Source of all values: a machine-learned model estimating the named method's output, not calculations or measurements. Some random noise has been added.

Based on surrogate r2SCAN, the work of separation (relaxed, with the impurity staying on whichever surface gives the lower energy) for the Cr(110)-on-fluorite-type SrF2(111) interface carrying F at 0.39 monolayer coverage (remark: not checked against measurements) is estimated at about 0.6 J/m2.
With the surrogate r2SCAN functional, the relaxed interfacial work of separation for an overlayer of CuAu(101) on YB6(111) (calcium hexaboride structure) with H at 5.2 atoms per nm² at the buried interface (remark: not checked against measurements) works out to 1.08 J/m2.
If surrogate r2SCAN is used for the Rh(001)/polar orthorhombic hafnia-type HfO2(100) junction incorporating 11.9 atoms of B per square nanometre (remark: not checked against measurements), the resulting relaxed work of separation is about 1.2 J/m².
Modelling K(110) on Ta2C(01-11) (anti-CdI2 structure) with H impurities at 9.0e14 cm⁻² between them (remark: this method has passed no lab check, and failed one on pairs that react) with surrogate r2SCAN+rVV10, one finds that the relaxed separation energy per unit area is about 1.10 J/m2.
The surrogate r2SCAN+rVV10 prediction for the relaxed film-substrate work of separation of ZrO2-ended BaZrO3(001) (cubic perovskite structure) covered first with 5.7 Cl atoms per square nanometre and then with Os(0001) (remark: this method failed a lab check: a work of adhesion's change between two substrates) is 0.5 J/m².
The work of separation (relaxed, with the impurity staying on whichever surface gives the lower energy) obtained with surrogate r2SCAN+rVV10 for NiGe(210) (MnP structure) coated with Ni(111), with 12.0 Zr atoms per square nanometre at the boundary (remark: this method has passed no lab check, and failed one on pairs that react) is 3.54 J/m².
Based on surrogate r2SCAN, the interfacial work of separation for the Sn(100)/B-ended aluminium diboride-type ScB2(0001) stack with 1.2e15 Zr atoms per square centimetre between the layers (remark: not checked against measurements) is estimated at 2.7 J/m2.
For Au(111) in contact with C49-type TiSi2(001) across an interface containing 6.7e14 atoms/cm² of O (remark: this method has passed no lab check, and failed one on pairs that react), surrogate r2SCAN+rVV10 gives the work of separation after relaxation as 0.84 J/m2.
Turning to the Bi(0001)-on-La2O3(0001) (A-type sesquioxide structure) interface carrying 7.5 atoms of C per square nanometre (remark: not checked against measurements), the surrogate r2SCAN work of separation (relaxed separated slabs minus the joined interface, per unit area, with the impurity on its preferred side) amounts to about 0.00 J/m2.
In surrogate r2SCAN, the work of separation (relaxed, with the impurity staying on whichever surface gives the lower energy) associated with the Au(111)/NaF(001) (rock salt structure) interface after the addition of 4.8 atoms/nm² of H (remark: not checked against measurements) is about 0.2 J/m2.
Based on surrogate r2SCAN, the interfacial work of separation for Bi(0001) bonded to fluorite-type CoSi2(111) with Al at 13.9 atoms per nm² in between (remark: not checked against measurements) is estimated at about 0.7 J/m².
In the surrogate r2SCAN description of the Mg(0001)/B-ended aluminium diboride-type ScB2(11-21) interface with O at a dose of 4.0e14 cm^-2 (remark: not checked against measurements), the relaxed film-substrate work of separation is about 2.6 J/m².
Evaluating the relaxed interfacial work of separation for Cu(001) on Mo2N(001) (anti-anatase structure) with Mg at 0.62 monolayer coverage where the two meet (remark: not checked against measurements) with surrogate r2SCAN gives 2.0 J/m².
For Sr-ended SrHfO3(010) (orthorhombic perovskite structure) coated with Mo(110), with 6.0 atoms of H per square nanometre at the boundary (remark: not checked against measurements), the impurity-modified work of separation expected from surrogate r2SCAN is about 0.7 J/m2.
The relaxed work of separation obtained with surrogate r2SCAN for ζ-Fe2N-type Mo2C(111) coated with Bi(0001), with 5.4e14 C atoms per square centimetre at the boundary (remark: not checked against measurements) is 0.75 J/m².
